| Compound | Symmetry | Case | Theory | Remark | Result |
|---|---|---|---|---|---|
| monoclinic F6 Tl3 W1 (110) | C2/m, no. 12 | from the bulk band edges | ML-r²SCAN+U | - | E$_{vac}$ − E$_{VBM}$ 4.2 eV |
| amorphous Y$_2$O$_3$–La$_2$O$_3$–Sc$_2$O$_3$ (51 mol% Y$_2$O$_3$, 27 mol% La$_2$O$_3$, 22 mol% Sc$_2$O$_3$) | - | - | ML-r2SCAN | a learned potential made the glass | formation energy E$_f$ -3.5 eV atom⁻¹ |
| tetragonal Bi2 Br1 Eu1 O4 | P4/mmm, no. 123 | - | ML-r2SCAN | - | ε$_{inf}$ 5.7 |
| Ge(TeO3)2 | P21/c | (011) surface | ML-r2SCAN | - | E$_{vac}$ − E$_{VBM}$ 6.8 eV |
| triclinic Ca1 Mo1 O6 Se1 | P$\bar{1}$, no. 2 | - | ML-r2SCAN | - | formation energy per atom -2.1 eV atom⁻¹ |
| Pt$_5$Ga$_3$ in contact with InGaP$_2$(001) | - | - | ML-r²SCAN with HSE06 band edges | this method failed a lab check | Schottky barrier height for electrons 0.9 eV |
| amorphous Ge$_{17}$Te$_{20}$Se$_{63}$ (at.%) | - | - | ML-r²SCAN with HSE06's shift | a learned potential made the glass; this method failed a lab check | estimated Tauc gap 1.3 eV |
| monoclinic Na1 Nd2 O6 Ta1 | P2$_1$/c, no. 14 | - | ML-HSE06 | - | static dielectric constant 21 |
| orthorhombic Li1 Mn1 O2 (001) | Pmmn, no. 59 | - | ML-r²SCAN+rVV10 | - | E$_{vac}$ − E$_{VBM}$ 4.1 eV |
| amorphous Mg67Si33 oxynitride with 36% N | - | - | an ML model of a learned potential | - | mass density (ρ) 2.9 g/cc |
| trigonal Pd1 S24 Ti11 | P$\bar{3}$1m, no. 162 | - | ML-HSE06+D3 | - | estimated energy gap 0.2 eV |
| Ti$_3$C$_2$Cl$_2$/1L-α-In$_2$Se$_3$ (tetrahedral In down) contact | - | - | ML-r²SCAN+rVV10 | - | rigid work of separation 0.2 J/m^2 |
| rhombohedral Al1 Na1 O2 | R$\bar{3}$m, no. 166 | - | ML-DD-RSH-CAM with spin-orbit coupling | - | estimated energy gap 9.5 eV |
| rhombohedral Bi2 S6 Sn3 | R$\bar{3}$m, no. 166 | - | ML-r2SCAN | - | ion-clamped dielectric constant (r²SCAN) 19 |
| orthorhombic Co3 Cu2 In18 Ni1 | Pmn2$_1$, no. 31 | - | ML-r2SCAN | - | unscreened plasma frequency 3.1 eV |
| CsEr2Cu3S5 | Cmcm | - | ML-r2SCAN | - | static dielectric constant 14 |